Learned estimates of DFT results for real and hypothetical materials (not calculations)

compound, theory, remark, effective work function (EWF) [eV]
crystalline MoSb/a-ZrO2 stack, ML-r²SCAN, a learned potential made the glass; this method failed a lab check, 4.34